Estimates only: a machine-learned model predicted what each named method would give, and no value below is a calculation or measurement. Some random noise has been added.

Method: ML-predicted r2SCAN; property: relaxed separation energy per unit area; structure: a film of Ni(001) on rock salt-type MgO(001) with B at a dose of 1.4e15 cm^-2 at the interface (remark: not checked against measurements); value: about 1.3 J/m².
At the ML-predicted HSE06 level, the interstitial trapping energy (energy before capture minus energy after, neutral charge states throughout) for the vacancy-dopant cluster S4V in Si after capturing Na at an interstitial site is 2.3 eV.
We report the ML-predicted HSE06 overall cluster binding energy (all species neutral, positive when more stable than the fully separated parts) for the dopant-decorated vacancy N2Al2V in germanium as 3.90 eV.
ML-predicted HSE06 defect-defect binding energy for a single Al interstitial in the first coordination shell of the Zr_i defect in germanium (remark: all defects neutral): 1.4 eV.
For the relaxed separation energy per unit area for a film of Tl(0001) on PtCoO2(11-20) (delafossite structure) with 9.2 atoms of S per square nanometre at the interface (remark: this method has passed no lab check, and failed one on pairs that react), the ML-predicted r2SCAN+rVV10 value is about 0.98 J/m².
Modelling Te substituting for Si placed at the Sr5Ge3-on-Si(110) interface (remark: an idealized interface) with ML-predicted r2SCAN, one finds that the minimum segregation energy (interface minus semiconductor interior, at the most favourable site) is -2.71 eV.
The ML-predicted HSE06 result for the pair stabilization energy (energy saved by combining two neutral defects into a neutral complex) of the first-neighbour pair formed by substitutional Cd on the In site and interstitial Au in crystalline InGaZnO4, with Ga and Zn ordered in rows is about 1.14 eV.
Within ML-predicted HSE06, the neutral complex binding energy for a substitutional Te atom and an interstitial Hf atom side by side in Si (Fd-3m) comes to about 0.66 eV.
For the segregation energy (negative when the best interface site is more stable than a site inside the semiconductor) for Ga occupying one Si site at the buried interface of Ta2AlC-covered Si(111) (remark: an idealized interface), the ML-predicted r2SCAN value is -1.2 eV.
Based on ML-predicted r2SCAN, the best-site segregation energy for In occupying one Si site at the junction of Ga and Si(001) (remark: an idealized interface) is estimated at -1.7 eV.
The table lists the ML-predicted HSE06 attachment energy (one extra neutral interstitial joining a neutral cluster, positive if bound) for the complex formed when the W_i defect joins the dopant-decorated vacancy As3V in Ge as 2.59 eV.
Note on a defect pair in SiGe, ordered as zinc blende (the real alloy is random) with interstitial H next to the Pt interstitial: pair binding strength (energy by which the neutral pair lies below its separate neutral constituents) with ML-predicted HSE06 is 1.9 eV.
For a system consisting of Ir2Si on Si(110) with Te occupying one Si site at the interface (remark: an idealized interface), the ML-predicted r2SCAN segregation energy (minimum dopant energy over interface sites minus its energy within the semiconductor) is about -2.58 eV.
